formula & space group & case & functional & remark & result \\
\hline
wurtzite-stannite Cu2HgSiSe4 & - & point defect Cr_Cu, in the growth that favours it most & ML-r²SCAN with HSE06 band edges & further charges may be stable & midgap formation energy 1.3 eV \\
Bi3TaO7 & Cmcm & Bi on O's site, in the growth that favours it most & ML-r²SCAN with HSE06 band edges & further charges may be stable & midgap formation energy 3.1 eV \\
AgAsO2F2 & Cmmm & Si on As's site & an ML model of the study of a defect (r²SCAN, against HSE06's band edges) & further charges may be stable & formation energy of the defect with the Fermi level at mid-gap, under growth conditions that favour it 1.8 eV \\
boron nitride & P63/mmc & point defect N_B, in the growth that favours it most & ML-r²SCAN+rVV10 with HSE06 band edges & further charges may be stable & midgap formation energy 6.6 eV \\
Hg2SnSiAs4 & I-4 & Mn on Sn's site & an ML model of the study of a defect (r²SCAN+rVV10, against HSE06's band edges) & further charges may be stable & formation energy of the defect with the Fermi level at mid-gap, under growth conditions that favour it 1.0 eV \\
Be4SiC3 & R-3m & point defect Si_C, in the growth that favours it most & ML-r²SCAN with HSE06 band edges & further charges may be stable & midgap formation energy 3.9 eV \\
Lu2Ti2O7 & P21 & Br on O's site, in the growth that favours it most & ML-r²SCAN with HSE06 band edges & further charges may be stable & midgap formation energy 1.1 eV \\
ordered Hf0.875Zr0.125O2 & P-1 & point defect O_i, in the growth that favours it most & ML-r²SCAN with HSE06 band edges & further charges may be stable & midgap formation energy 1.6 eV \\
ordered Hg0.2Zn0.8Se & I-4 & point defect V_Se, in the growth that favours it most & ML-r²SCAN+rVV10 with HSE06 band edges & further charges may be stable & midgap formation energy 1.8 eV \\
BiScTe3 & Pnma & point defect C_Bi, in the growth that favours it most & ML-r²SCAN+rVV10 with HSE06 band edges & further charges may be stable & midgap formation energy 2.8 eV \\
Sb2Se2S & R-3m & S on Sb's site, in the growth that favours it most & ML-r²SCAN+rVV10 with HSE06 band edges & further charges may be stable & midgap formation energy 1.1 eV \\
Y2Se2S & R3m & point defect N_Se, in the growth that favours it most & ML-r²SCAN+rVV10 with HSE06 band edges & further charges may be stable & midgap formation energy 1.3 eV \\
Sn2SiSe6 & Ibam & point defect V_Sn, in the growth that favours it most & ML-r²SCAN+rVV10 with HSE06 band edges & further charges may be stable & midgap formation energy 1.4 eV \\
Bi3InSn2Se8 & C2/m & point defect Ga_In, in the growth that favours it most & ML-r²SCAN+rVV10 with HSE06 band edges & further charges may be stable & midgap formation energy 0.3 eV \\
Ba3Hf2O5S2 & I4/mmm & S on Ba's site, in the growth that favours it most & ML-r²SCAN with HSE06 band edges & further charges may be stable & midgap formation energy 2.6 eV \\
magnesium sulphide & Fm-3m & point defect Mg_i, in the growth that favours it most & ML-r²SCAN+rVV10 with HSE06 band edges & further charges may be stable & midgap formation energy 2.0 eV \\
Al4SbP3 & P-43m & P on Al's site, in the growth that favours it most & ML-r²SCAN+rVV10 with HSE06 band edges & further charges may be stable & midgap formation energy 2.4 eV \\
NiB12 & R-3m & point defect C_i & an ML model of the study of a defect (r²SCAN, against HSE06's band edges) & further charges may be stable & formation energy of the defect with the Fermi level at mid-gap, under growth conditions that favour it 3.7 eV \\
Cu10Te4S13 & Cm & point defect Sr_Cu, in the growth that favours it most & ML-r²SCAN with HSE06 band edges & further charges may be stable & midgap formation energy 1.6 eV \\
Mg2ZnS3 & Cc & point defect Cl_i & an ML model of the study of a defect (r²SCAN+rVV10, against HSE06's band edges) & further charges may be stable & formation energy of the defect with the Fermi level at mid-gap, under growth conditions that favour it 2.5 eV \\
HoB3O6 & R-3 & point defect Au_i, in the growth that favours it most & ML-r²SCAN with HSE06 band edges & further charges may be stable & midgap formation energy 3.4 eV \\
MgSnTeO6 & P312 & point defect F_Te, in the growth that favours it most & ML-r²SCAN with HSE06 band edges & further charges may be stable & midgap formation energy 8.0 eV \\
Bi3ScO6 & R-3 & point defect N_Bi & an ML model of the study of a defect (r²SCAN, against HSE06's band edges) & further charges may be stable & formation energy of the defect with the Fermi level at mid-gap, under growth conditions that favour it 3.2 eV \\
YBiAl2O6 & Pmn21 & point defect H_i & an ML model of the study of a defect (r²SCAN, against HSE06's band edges, with one trapped carrier's self-interaction removed) & further charges may be stable & formation energy of the defect with the Fermi level at mid-gap, under growth conditions that favour it 1.7 eV \\
CaVP4O12 & Immm & point defect Li_Ca, in the growth that favours it most & ML-r²SCAN with HSE06 band edges & further charges may be stable & midgap formation energy -0.6 eV \\
calcium gallate & Pnma & point defect Na_Ca & an ML model of the study of a defect (r²SCAN, against HSE06's band edges) & further charges may be stable & formation energy of the defect with the Fermi level at mid-gap, under growth conditions that favour it -0.1 eV \\
BaHgO2 & P6322 & Cr on Ba's site & an ML model of the study of a defect (r²SCAN+rVV10, against HSE06's band edges, with one trapped carrier's self-interaction removed) & further charges may be stable & formation energy of the defect with the Fermi level at mid-gap, under growth conditions that favour it 3.6 eV \\
Nb2Pd3Se8 & Pbam & point defect Ti_Nb, in the growth that favours it most & ML-r²SCAN with HSE06 band edges & further charges may be stable & midgap formation energy 0.4 eV \\
zinc sulphide & Fm-3m & point defect V_S, in the growth that favours it most & ML-r²SCAN with HSE06 band edges & further charges may be stable & midgap formation energy 0.0 eV \\
ordered Ba0.5Sr0.5ZnOSe & P3m1 & point defect H_i, in the growth that favours it most & ML-r²SCAN with HSE06 band edges & further charges may be stable & midgap formation energy 0.7 eV \\
Cs2Na17Nb3Pb3O23 & R3 & point defect Sb_Pb, in the growth that favours it most & ML-r²SCAN with HSE06 band edges & further charges may be stable & midgap formation energy -0.5 eV \\
antifluorite beryllium carbide & - & point defect Al_Be, in the growth that favours it most & ML-r²SCAN with HSE06 band edges & further charges may be stable & midgap formation energy 1.7 eV \\